{"formula": "crystalline MoNbN2 on amorphous SiO2", "xc": "ML-r2SCAN", "remark": "a learned potential made the glass; this method failed a lab check", "effective work function [eV]": 3.6}
{"formula": "MgAlO(AsO4)", "sg": "C2/c, No. 15", "xc": "ML-r2SCAN", "heat of formation [eV atom⁻¹]": -2.4}
{"formula": "La4Ga6Cu2Ni7Pt", "sg": "P-4m2, No. 115", "xc": "ML-r2SCAN", "bulk modulus [GPa]": 109}
{"formula": "amorphous Ni50Hf25Sn25 oxide", "xc": "ML-r2SCAN+rVV10", "remark": "a learned potential made the glass", "Young's modulus [GPa]": 126}